Approximate values from a learned model for possibly hypothetical materials (not simulated directly):

Q: What does ML-r²SCAN give for the (100) surface of YGa3N4 (I-42m)?
A: The ionisation energy is 4.39 eV.

Task: estimate the ML-r²SCAN result for the Ga₇SiCN₇(10-11) surface (R3m).
Answer: ionisation energy 5.43 eV

Q: What does ML-r²SCAN give for the NaInS₂(100) surface (Fd-3m)?
A: The ionisation energy is 5.63 eV.

Task: estimate the ML-r²SCAN result for the SrGaF₅(001) surface (P2₁2₁2₁).
Answer: ionisation energy 8.34 eV

Task: estimate the ML-r²SCAN result for the NaMg₄Te₄I(111) surface (P2₁3).
Answer: ionisation energy 5.49 eV

Task: estimate the ML-r²SCAN result for the LaSmAgO₄(001) surface (P2₁) (remark: 4f levels left out).
Answer: ionisation energy 5.25 eV

Q: What does ML-r2SCAN+rVV10 give for the NaLu₂AgO₄(10-10) surface (P-3m1)?
A: The ionisation energy is 4.92 eV.

Q: What does ML-r²SCAN give for the Ca₂NdNbO₆(100) surface (P2₁/c) (remark: 4f levels left out)?
A: The ionisation energy is 5.67 eV.